The numbers that follow are not calculations or measurements: all are machine-learned estimates of what the specified method would give. Some random noise has been added.

Density functional theory with estimated HSE06 puts the neutral binding energy (referenced to the two isolated neutral defects, positive if pairing is favoured) for the nearest-neighbour pair of a substitutional Ni atom and one As atom in place of a host Si atom in Si at 1.4 eV.
Method: estimated r2SCAN+rVV10; property: film-substrate work of separation (including relaxation, with the impurity remaining on the surface where it is more stable); structure: the interface between Sn(100) and W-ended CuAl2-type W2B(001) containing 1.3e15 atoms/cm² of S (remark: this method has passed no lab check, and failed one on pairs that react); value: 0.67 J/m2.
Checked the estimated HSE06 binding energy (drop in energy from two distant neutral defects to one neutral pair) for the Zn_i defect directly beside substitutional Nb on the Si site in SiGe (F-43m) and got about 2.68 eV.
Based on estimated HSE06, the defect-defect binding energy for a defect pair in bulk 2H-MoS2 with an extra Au atom between lattice sites next to the As_S substitutional defect (remark: all defects neutral) is estimated at about 0.5 eV.
If you need the interfacial dopant segregation energy for the amorphous Zr0.7La0.3O1.85/Si(001) interface with an interstitial Ni atom (remark: an idealized interface; a learned potential made the glass), estimated r2SCAN gives -0.2 eV.
For one Hf atom in place of a host Ti atom directly beside an extra Au atom between lattice sites in rutile TiO2, we find the estimated HSE06 neutral-state binding energy to be 0.3 eV.
The estimated r2SCAN+rVV10 data give the interfacial work of separation (both surfaces relaxed, impurity retained by the one that binds it more strongly) for the K(110)/FeB-type TiSi(001) boundary decorated with 1.43 ML of C (remark: this method has passed no lab check, and failed one on pairs that react) as 1.2 J/m2.
